Approximate values: calculated results with some random noise added.

We report the approximate HSE E_seg (from bulk Si) for the GaP/Si(001) interface containing Cl interstitials (1.69·10¹⁴ at./cm²) as about 0.03 eV.
The approximate HSE data give the energy of partitioning from GaAs into Al0.5Ga0.5As for Be substituting for Al or Ga at the Al0.5Ga0.5As/GaAs(001) interface (1.56·10¹⁴ at./cm²) as 0.09 eV.
For Ga migration by the interstitial mechanism in Al2O3 (R-3c, corundum, charge +1), the 3D migration energy barrier Em at the approximate r²SCAN level of theory is about 1.83 eV.
Density functional theory with approximate HSE puts the complex binding energy for neutral defects (isolated defects minus complex) for F on O's site next to Sn on In's site in InGaZnO4 (P2/m, an ordered alloy) at -0.82 eV.
We report the approximate r2SCAN with HSE06 band edges n-type SBH for a TaPd3 contact on SiGe(001) (remark: this method failed its lab check) as about 0.73 eV.
The approximate r²SCAN 3D migration energy barrier Em for migration of the ruthenium interstitial in Sc2O3 (Ia-3, bixbyite, +2 charge state) (remark: At the highest saddle the closed shell isn't the lowest electronic state; If the spin changes on the way, to 2 unpaired electrons, the barrier in r2SCAN could be as low as 3.01 eV; If the spin changes on the way, to 2 unpaired electrons, the barrier in HSE06 could be as low as 3.08 eV) is 3.3 eV.
The approximate r²SCAN functional places the free energy of grain boundary segregation for aluminum containing dissolved carbon at 850 kelvin at -0.22 eV.
For substitutional Ga on Si site 1 (2 Ge and 2 Si neighbors) in layer 2 of the a-Ti0.33(Si,Ge)0.67/Si0.5Ge0.5 interface (sample 3), the ΦBn shift at the approximate HSE06 + SOC level of theory is about 0.4 eV.
Result for Hf migration by the vacancy mechanism in Al2O3 (R-3c, corundum, on Al's site, paired with a vacancy of Al, charge -2), approximate HSE level, maximum saddle-point energy of jumps in which the solute moves: 2.82 eV.
The approximate HSE06 + SOC valence band step from In0.25Ga0.75P to GaP for the GaP/Ga0.75In0.25P interface, strained to GaP (001) is about -0.4 eV.
The metastable (1-/0) thermodynamic transition level below the conduction band edge obtained with approximate HSE for a gallium–arsenic defect pair (Ga(Si)–As(Si)) in alpha-quartz SiO2 is 1.9 eV.
The approximate r2SCAN+rVV10 with HSE06 band edges result for the valence band step from BaHCl to Al2O3 of monoclinic Al2O3(100) on a BaHCl(001) substrate is about -1.30 eV.
Question: For a chlorine–calcium defect pair (Cl(O)–Ca(Al)) in α-Al2O3 (R-3c), what is the complex binding energy for (Ca(Al)–Cl(O))[1+] from Ca(Al)[0] + Cl(O)[1+] (isolated defects minus complex) in approximate PBE0? Answer: about 0.6 eV.
Turning to the Si-on-Si0.75Ge0.25(001) heterojunction with Ga incorporated on an interfacial Ge or Si lattice site (1.66·10¹⁴ at./cm²) (remark: the alloy is an ordered stand-in), the approximate HSE energy at the Si site in the second atomic layer of Si0.75Ge0.25 relative to the main interface site amounts to 0.00 eV.
